# Neural-network predictions for materials that may not exist (not calculations)

ZrO(MoO4) (C2/c); ML-DFT (r2SCAN); elastic tensor component C33 122 GPa